{"compound": "BiIr2SbS2", "space_group": "P21", "system": "Ir on Bi's site, in the growth that favours it most", "method": "ML-r²SCAN with HSE06 band edges", "remark": "further charges may be stable", "formation energy with Fermi level in mid gap [eV]": 2.80}
{"compound": "BaBi2Se4", "space_group": "Pnma", "system": "(100) surface", "method": "ML-r²SCAN+rVV10", "surface energy [J/m²]": 0.47}
{"compound": "Pt (001) coating on Bi2O3 (010) (bismite type)", "method": "ML-r²SCAN+rVV10", "remark": "this method failed a lab check", "work of separation [J/m²]": 1.17}
{"compound": "Ba2Sc10Fe28Sn4Mo7", "space_group": "F-43m, cubic", "method": "ML-r²SCAN", "shear modulus [GPa]": 54}
{"compound": "Al2SnTe4", "space_group": "I4", "method": "ML-r²SCAN+rVV10", "mean lattice thermal conductivity with one isotope of each element at 300 K by the Boltzmann equation in r2SCAN [W/(m K)]": 1.06}
{"compound": "Y5Zr3", "space_group": "Pmm2", "method": "ML-r²SCAN", "formation energy [eV per atom]": 0.09}
{"compound": "a-La-Al-Ge-O-N (cation ratio La:Al:Ge = 85:10:5, N/(N+O) = 0.06)", "method": "ML-r²SCAN", "remark": "a learned potential made the glass", "static dielectric constant": 25.1}
{"compound": "Li2CN2 (101) (I4/mmm) on top of K2S (110) (Fm-3m)", "method": "ML-r²SCAN+rVV10 with HSE06 band edges", "valence offset (film less substrate) [eV]": -0.48}
{"compound": "Be2NF(010)", "space_group": "Pban, orthorhombic", "system": "from the bulk band edges", "method": "ML-r²SCAN+rVV10", "ionization potential [eV]": 6.38}
{"compound": "CaSnO3/BaSn0.5Ge0.5O3 on SrTiO3(001)", "method": "an ML model of a dielectric-dependent hybrid + SOC", "remark": "this method failed a lab check", "electron barrier from the first layer into the second [eV]": -2.62}
{"compound": "Ca5Al6Ga4Ir5", "space_group": "P3m1, trigonal", "system": "neutral vacancy on the calcium sublattice (V(Ca)), calcium chemical potential at its upper limit", "method": "ML-r²SCAN", "formation energy [eV]": 2.29}
{"compound": "LiZrTiSe4", "space_group": "Imma, orthorhombic", "system": "interstitial lithium (Li(i)) diffusion, path: the easiest", "method": "ML-r²SCAN on a learned potential's paths", "migration barrier [eV]": 0.26}
{"compound": "Ba2ZnMoO6", "space_group": "I4/m, tetragonal", "method": "ML-HSE06", "electronic permittivity": 4.64}
{"compound": "Rh3Ge", "space_group": "Pm-3m, cubic", "method": "ML-GGA-PBEsol", "resistivity at 300 K [μΩ cm]": 29.2}
{"compound": "a-Al–Ge–Te–S (7 at.% Al, 12 at.% Ge, 43 at.% Te and 38 at.% S)", "method": "ML-r²SCAN+rVV10", "remark": "a learned potential made the glass", "Young's modulus [GPa]": 20.2}
{"compound": "Ba40SbAs7Se28(110)", "space_group": "Cm, monoclinic", "method": "ML-r²SCAN", "ionization potential [eV]": 3.28}